Rough figures, taken from calculations and perturbed at random

monoclinic HfO2 [P21/c], Nb on Hf's site next to Zr on Hf's site | approximate HSE06 | stabilization energy of the pair in Nb_Hf(-1) + Zr_Hf(0) → Nb_Hf–Zr_Hf(-1): 0.14 eV